Output of a DFT surrogate for real and hypothetical materials.

Calculations on KHAs2O6 (P21/c) with ML-r²SCAN + spin-orbit coupling yield a r2SCAN gap with the coupling of 3.93 eV.
Calculations on IBr (Cmcm) with ML-r²SCAN + spin-orbit coupling yield a r2SCAN gap with the coupling of 1.46 eV.
Calculations on potassium sodium scandium bromide (KNa₂ScBr₆) (R3) with ML-r²SCAN + spin-orbit coupling yield a r2SCAN gap with the coupling of 3.68 eV.
Calculations on WLiNa₂KO₅ (P1̄) with ML-r²SCAN + spin-orbit coupling yield a r2SCAN gap with the coupling of 4.41 eV.
With ML-r²SCAN + spin-orbit coupling, we obtain for CuSbSnO₆ (P3̄1c) a r2SCAN gap with the coupling of 0.90 eV.
Calculations on rubidium aluminum telluride (RbAlTe₂) (C2/c) with ML-r²SCAN + spin-orbit coupling yield a r2SCAN gap with the coupling of 2.43 eV.
Calculations on Sr2CaF6 (P3112) with ML-r²SCAN + spin-orbit coupling yield a r2SCAN gap with the coupling of 7.78 eV.
With ML-r²SCAN + spin-orbit coupling, we obtain for ClO₂BF₄ (Cc) a r2SCAN gap with the coupling of 2.64 eV.
Calculations on cesium aluminum selenide (CsAlSe₂) (C2/c) with ML-r²SCAN + spin-orbit coupling yield a r2SCAN gap with the coupling of 3.44 eV.
Calculations on C₁₅H₁₃ClHf₄O (P1̄) with ML-r²SCAN + spin-orbit coupling yield a r2SCAN gap with the coupling of 2.05 eV.
Calculations on Pb₃O₃HI (Pmc2₁) with ML-r²SCAN + spin-orbit coupling yield a r2SCAN gap with the coupling of 2.17 eV.
With ML-r²SCAN + spin-orbit coupling, we obtain for MgThPN (R3̄m) a r2SCAN gap with the coupling of 1.71 eV.
With ML-r²SCAN + spin-orbit coupling, we obtain for Tl₃SiS₃ (C2/m) a r2SCAN gap with the coupling of 1.48 eV.
Calculations on Cu₂AgAsS₄ (I4̄2m) with ML-r²SCAN + spin-orbit coupling yield a r2SCAN gap with the coupling of 0.44 eV.
With ML-r²SCAN + spin-orbit coupling, we obtain for sodium thorium tin selenide (Na₂ThSnSe₄) (P2/m) a r2SCAN gap with the coupling of 1.25 eV.
With ML-r²SCAN + spin-orbit coupling, we obtain for Ca2Nb2O7 (Cmcm) a r2SCAN gap with the coupling of 2.89 eV.
With ML-r²SCAN + spin-orbit coupling, we obtain for Ag₃CuTi₃LuO₁₀ (P3̄m1) a r2SCAN gap with the coupling of 0.91 eV.
With ML-r²SCAN + spin-orbit coupling, we obtain for CdSb₂H₁₀C₇F₁₈ (P1̄) a r2SCAN gap with the coupling of 5.00 eV.
With ML-r²SCAN + spin-orbit coupling, we obtain for LiHICl (Cm) a r2SCAN gap with the coupling of 4.30 eV.
Calculations on AgSbBr₆ (C2/m) with ML-r²SCAN + spin-orbit coupling yield a r2SCAN gap with the coupling of 0.35 eV.
With ML-r²SCAN + spin-orbit coupling, we obtain for strontium aluminum antimonide (SrAlSb₂) (C2/c) a r2SCAN gap with the coupling of 0.59 eV.
With ML-r²SCAN + spin-orbit coupling, we obtain for lithium bismuth tin telluride (LiBiSnTe₃) (P2₁/m) a r2SCAN gap with the coupling of 0.54 eV.
With ML-r²SCAN + spin-orbit coupling, we obtain for NaRbSO₄ (P3̄m1) a r2SCAN gap with the coupling of 5.92 eV.
Calculations on C10H26O6P2Ga (P-1) with ML-r²SCAN + spin-orbit coupling yield a r2SCAN gap with the coupling of 5.88 eV.
Calculations on ZnNa₈K₃P₃Se₁₄ (I4̄2m) with ML-r²SCAN + spin-orbit coupling yield a r2SCAN gap with the coupling of 1.74 eV.
Calculations on C₁₀H₁₄O₃Te (P1̄) with ML-r²SCAN + spin-orbit coupling yield a r2SCAN gap with the coupling of 3.40 eV.
Calculations on lead palladium bromide (PbPdBr₆) (C2/c) with ML-r²SCAN + spin-orbit coupling yield a r2SCAN gap with the coupling of 0.95 eV.
Calculations on strontium niobium oxide (Sr₅Nb₂O₁₀) (Cmc2₁) with ML-r²SCAN + spin-orbit coupling yield a r2SCAN gap with the coupling of 3.32 eV.
With ML-r²SCAN + spin-orbit coupling, we obtain for radium indium selenide (RaIn₄Se₇) (Pmn2₁) a r2SCAN gap with the coupling of 1.60 eV.
Calculations on Ba2In2O5 (Ima2) with ML-r²SCAN + spin-orbit coupling yield a r2SCAN gap with the coupling of 1.34 eV.
Calculations on C₄H₇N₃O₅Te (Cc) with ML-r²SCAN + spin-orbit coupling yield a r2SCAN gap with the coupling of 3.50 eV.
Calculations on ZnBa₂C₆O₆N₆ (R3̄) with ML-r²SCAN + spin-orbit coupling yield a r2SCAN gap with the coupling of 4.80 eV.